Estimated by a model fitted to DFT

* bixbyite In2O3, V_In-Fe_i complex: ML-predicted HSE06 (remark: shallow levels aren't counted) energy of the +1/-1 transition above the valence band top 1.69 eV
* HfO2 (Pca21), complex of an extra Cr atom between lattice sites and the Fe_i defect at nearest-neighbour separation: ML-estimated HSE06 (remark: shallow levels aren't counted) transition level above valence band (0/-1) 4.99 eV